Properties predicted by machine learning for materials that may not exist:

When monoclinic Co₄Fe₂In₃O₁₂(111) (#15) is calculated with ML-r2SCAN, the r2SCAN-calculated adsorption energy E_ads for NH₃ is -1.31 eV. We ran ML-r2SCAN+rVV10 with HSE06 band edges on tetragonal MoSi₂(110) deposited on trigonal La₂O₂Se(0001) (remark: this method failed a lab check) and found that its φ_Bn is 1.17 eV. We ran ML-r2SCAN+rVV10 on orthorhombic OsSSb (#43) and found that its shear modulus of elasticity is 107 GPa. When a-Al₀.₆₈Sr₀.₁₉Si₀.₁₃O₁.₃₆N₀.₀₇ is calculated with ML-r2SCAN with HSE06's shift (remark: a learned potential made the glass; this method failed a lab check), the estimated band gap energy by the Tauc method is 5.38 eV. We ran ML-r2SCAN on Ti2Ni2Cu3 (C2/c) and found that its plasma energy ħω_p is 3.00 eV. When a stack with a mixed oxide of europium (75%) and yttrium (25%) between amorphous SiO₂ and amorphous HfO₂ is calculated with ML-r2SCAN (remark: a learned potential made the glass; this method failed a lab check; the HfO2 is largely crystalline), the ΔV_th is -0.404 V. When monoclinic CrPSn(001) (#14) is calculated with ML-r2SCAN+rVV10, the surface energy γ is 1.01 J m⁻². We ran ML-r2SCAN and r2SCAN+rVV10 on Ba3Ga2Se6 (Pc) and found that its total (electronic + ionic) dielectric constant is 13.4. We ran ML-r2SCAN on monoclinic BrIV (#11) and found that its bulk elastic modulus is 13.6 GPa. We ran ML-r2SCAN+rVV10 on amorphous Al38Zr35Hf27 oxide (remark: a learned potential made the glass) and found that its mass density ρ_m is 5.99 g/cc. When cubic Co₁₁Si₅(211) (#221) is calculated with ML-r2SCAN, the surface energy γ is 2.35 J m⁻². When a-Ta₂O₅–SiO₂–Ga₂O₃ (73.6 mol% Ta₂O₅, 18.2 mol% SiO₂, 8.2 mol% Ga₂O₃) is calculated with ML-r2SCAN with HSE06's shift (remark: a learned potential made the glass; this method failed a lab check), the estimated band gap energy by the Tauc method is 4.77 eV. When triclinic BaBiF₆ (#1) is calculated with ML-HSE06, the electronic contribution to the dielectric constant is 2.60. When Y6Ti3Ga2RuS8 (Pmma) is calculated with ML-r2SCAN+rVV10, the shear modulus of elasticity is 59 GPa. We ran ML-r2SCAN on tetragonal AsSbSc₃ (#129) and found that its formation energy per atom is -1.13 eV/atom. When monoclinic RuSiSn₂ (#12) is calculated with ML-r2SCAN, the unscreened plasma frequency ω_p from the r²SCAN functional is 3.42 eV.